These calculated values have been blurred a little, so none is exact

4H-silicon carbide, substitutional vanadium on the Si site paired with interstitial H by approximate HSE => binding energy (positive if they attract) (vanadium_Si(0) + H_i(-1) → vanadium_Si–H_i(-1)) 1.41 eV
corundum (alumina), Zn–vacancy complex (Zn(Al)–V(O)) by approximate HSE => binding energy (positive if they attract) (Zn_Al(-1) + v_O(+1) → Zn_Al–v_O(0)) 1.4 eV